Surrogate-model predictions

α-Al2O3 (space group R-3c), nearest-neighbor pair of Na at an Al site and C substituting for O by ML-estimated HSE06 (remark: shallow levels aren't counted) => position of the -2/-3 level above the VBM 5.23 eV
ZnTe (space group F-43m), substitutional Li on the Zn site in the first coordination shell of interstitial Li by ML-estimated HSE06 => complex binding energy, Li_Zn(-1) + Li_i(+1) → Li_Zn–Li_i(0) 0.54 eV